Machine-learning estimates, not calculations

Compound	Space group	System	Functional	Result
ceria (CeO2)	Fm-3m	O on Ce's site next to interstitial vanadium (V, which isn't a vacancy)	ML-DFT-HSE06	binding energy (positive if they attract) (O_Ce(-2) + vanadium_i(+1) → O_Ce–vanadium_i(-1)) 3.33 eV
β-silicon carbide	-	N interstitial neighboring an In dopant on a Si site ($\mathrm{N_{i}}$–$\mathrm{In_{Si}}$)	ML-DFT-HSE06	binding energy (positive if they attract) (In_Si(-1) + N_i(+1) → In_Si–N_i(0)) 0.79 eV
low quartz (silica)	-	K interstitial neighboring a Sn dopant on a Si site ($\mathrm{K_{i}}$–$\mathrm{Sn_{Si}}$)	ML-DFT-HSE06	binding energy (positive if they attract) (Sn_Si(0) + K_i(+1) → Sn_Si–K_i(+1)) 0.22 eV
β-gallium oxide	C2/m	Zr dopant on a Ga site neighboring a Br dopant on an O site ($\mathrm{Zr_{Ga}}$–$\mathrm{Br_{O}}$)	ML-estimated DFT-HSE06	binding energy (positive if they attract) (Br_O(+1) + Zr_Ga(+1) → Br_O–Zr_Ga(+2)) -0.77 eV
monoclinic hafnium oxide	P2$_1$/c	Fe interstitial neighboring a Ba dopant on a Hf site ($\mathrm{Fe_{i}}$–$\mathrm{Ba_{Hf}}$)	ML-estimated DFT-HSE06	binding energy (positive if they attract) (between neutral defects) 4.33 eV
zinc-blende GaAs	F-43m	Ag on Ga's site next to P on As's site	estimated DFT-HSE06	binding energy (positive if they attract) (between neutral defects) 0.27 eV
wurtzite GaN	P63mc	Sc on Ga's site next to interstitial Ni	ML-predicted DFT-HSE06	binding energy (positive if they attract) (between neutral defects) 0.27 eV
C (carbon)	Fd$\bar{3}$m	Pd substitutional neighboring a F substitutional ($\mathrm{Pd_{C}}$–$\mathrm{F_{C}}$)	estimated DFT-HSE06	binding energy (positive if they attract) (F_C(0) + Pd_C(-1) → F_C–Pd_C(-1)) 5.84 eV
wurtzite AlN	P63mc	As on N's site next to Mn on Al's site	ML-DFT-HSE06	binding energy (positive if they attract) (As_N(0) + Mn_Al(-1) → As_N–Mn_Al(-1)) 0.32 eV
ZnO (zinc oxide)	-	H interstitial neighboring the C interstitial ($\mathrm{H_{i}}$–$\mathrm{C_{i}}$)	ML-estimated DFT-HSE06	binding energy (positive if they attract) (Fermi level at the valence band's top) -0.73 eV
HfSiO4	I41/amd	Be on Si's site next to La on Si's site	estimated DFT-HSE06	binding energy (positive if they attract) (Be_Si(+1) + La_Si(+1) → Be_Si–La_Si(+2)) 1.9 eV
Si (silicon)	-	vanadium interstitial neighboring the Co interstitial	ML-predicted DFT-HSE06	binding energy (positive if they attract) (between neutral defects) 0.93 eV
zinc-blende SiGe	F$\bar{4}$3m	O interstitial neighboring the Fe interstitial ($\mathrm{O_{i}}$–$\mathrm{Fe_{i}}$), long-range-ordered alloy	estimated DFT-HSE06	binding energy (positive if they attract) (Fe_i(0) + O_i(0) → Fe_i–O_i(0)) 0.39 eV
zinc-blende boron arsenide	-	antisite As on the B sublattice neighboring an Al dopant on a B site ($\mathrm{As_{B}}$–$\mathrm{Al_{B}}$)	surrogate DFT-HSE06	binding energy (positive if they attract) (Al_B(0) + As_B(+1) → Al_B–As_B(+1)) 0.03 eV
baddeleyite (zirconia)	-	P dopant on an O site neighboring a Cl dopant on an O site ($\mathrm{P_{O}}$–$\mathrm{Cl_{O}}$)	surrogate DFT-HSE06	binding energy (positive if they attract) (between neutral defects) 3.05 eV
Si$_2$N$_2$O (disilicon dinitride oxide)	Cmc2$_1$	Cr interstitial neighboring a vacancy on the Si sublattice ($\mathrm{Cr_{i}}$–$\mathrm{V_{Si}}$)	ML-predicted DFT-HSE06	binding energy (positive if they attract) (between neutral defects) 6.02 eV
α-alumina	-	Sr dopant on an Al site neighboring a C dopant on an O site ($\mathrm{Sr_{Al}}$–$\mathrm{C_{O}}$)	estimated DFT-HSE06	binding energy (positive if they attract) (C_O(+2) + Sr_Al(-1) → C_O–Sr_Al(+1)) 2.71 eV
HfZrO$_4$ (HZO)	Pc	Na interstitial neighboring a P dopant on a Zr site ($\mathrm{Na_{i}}$–$\mathrm{P_{Zr}}$), long-range-ordered alloy	estimated DFT-HSE06	binding energy (positive if they attract) (Fermi level at the conduction band's bottom) 0.89 eV
bixbyite indium oxide	Ia$\bar{3}$	Zn dopant on an In site neighboring a S dopant on an O site ($\mathrm{Zn_{In}}$–$\mathrm{S_{O}}$)	ML-predicted DFT-HSE06	binding energy (positive if they attract) (S_O(0) + Zn_In(-1) → S_O–Zn_In(-1)) 0.66 eV
rhombohedral LaAlO3	R-3c	C on Al's site next to a vacancy of La	surrogate DFT-HSE06	binding energy (positive if they attract) (C_Al(+3) + v_La(0) → C_Al–v_La(+3)) 1.2 eV
h-boron nitride	P6$_3$/mmc	Zr dopant on a B site neighboring antisite N on the B sublattice ($\mathrm{Zr_{B}}$–$\mathrm{N_{B}}$)	ML-predicted DFT-HSE06	binding energy (positive if they attract) (Fermi level at the conduction band's bottom) 2.13 eV
MgO (magnesium oxide)	-	Hf dopant on a Mg site neighboring a Fe dopant on a Mg site ($\mathrm{Hf_{Mg}}$–$\mathrm{Fe_{Mg}}$)	surrogate DFT-HSE06	binding energy (positive if they attract) (Fe_Mg(0) + Hf_Mg(0) → Fe_Mg–Hf_Mg(0)) 0.82 eV
InGaZnO$_4$ (IGZO)	P2/m	Hf dopant on an In site neighboring a Br dopant on an O site ($\mathrm{Hf_{In}}$–$\mathrm{Br_{O}}$), long-range-ordered alloy	estimated DFT-HSE06	binding energy (positive if they attract) (Br_O(+1) + Hf_In(+1) → Br_O–Hf_In(+2)) -0.34 eV
cubic Y2O3	Ia-3	P on Y's site next to interstitial O	surrogate DFT-HSE06	binding energy (positive if they attract) (P_Y(+2) + O_i(0) → P_Y–O_i(+2)) 0.36 eV
GaP (gallium phosphide)	-	Be dopant on a Ga site neighboring an As dopant on a P site ($\mathrm{Be_{Ga}}$–$\mathrm{As_{P}}$)	ML-DFT-HSE06	binding energy (positive if they attract) (Fermi level at the conduction band's bottom) 0.09 eV
rutile TiO2	P42/mnm	Nb on Ti's site next to Si on Ti's site	surrogate DFT-HSE06	binding energy (positive if they attract) (between neutral defects) 0.01 eV
CaF$_2$ (calcium fluoride)	Fm$\bar{3}$m	Ni interstitial neighboring a S dopant on a F site ($\mathrm{Ni_{i}}$–$\mathrm{S_{F}}$)	ML-estimated DFT-HSE06	binding energy (positive if they attract) (S_F(+1) + Ni_i(+2) → S_F–Ni_i(+3)) 0.11 eV
rutile SnO2	P42/mnm	B on Sn's site next to a vacancy of Sn	surrogate DFT-HSE06	binding energy (positive if they attract) (B_Sn(+2) + v_Sn(0) → B_Sn–v_Sn(+2)) 1.92 eV
A-type lanthanum oxide	-	Si dopant on a La site neighboring a Se dopant on an O site ($\mathrm{Si_{La}}$–$\mathrm{Se_{O}}$)	surrogate DFT-HSE06	binding energy (positive if they attract) (Se_O(+4) + Si_La(+1) → Se_O–Si_La(+5)) 1.31 eV